Estimated by a model fitted to DFT

[ML-estimated r2SCAN] HfO2 (Pca21), B migration by the interstitial mechanism, polar orthorhombic, charge +1: migration barrier = 1.19 eV
[ML-HSE06] theta-Al2O3, Hf(Al)–Fe(i) complex (remark: shallow levels aren't counted): transition level above valence band (+3/+2) = 1.41 eV
[estimated HSE06] diamond cubic Si (Fd-3m), Ag(Si)–Co(i) complex: binding energy (positive if they attract) (Ag_Si(-1) + Co_i(+1) → Ag_Si–Co_i(0)) = 1.1 eV
[ML-estimated HSE06] monoclinic ZrO2 (P2_1/c), P(Zr)–H(i) complex: binding energy (positive if they attract) (Fermi level at the conduction band's bottom) = 0.71 eV